crystal; symmetry; system; functional; remark; E(0/-) - E_VBM [eV]
chalcopyrite AgGaTe₂; -; Ag-on-Ga antisite defect (Ag_Ga); ML-HSE; further charges may be stable; 0.07
AlSiSe3; P-31m; N on Se's site; ML-r2SCAN+rVV10 with HSE06 band edges; further charges may be stable; 0.71
ordered ZnTe₀.₁₂₅Se₀.₈₇₅; F4̄3m; Li-on-Zn substitution (Li_Zn); ML-r2SCAN with HSE06 band edges; further charges may be stable; 0.12
CMg₂; Fm3̄m; Li-on-Mg substitution (Li_Mg); ML-r2SCAN with HSE06 band edges; further charges may be stable; 0.05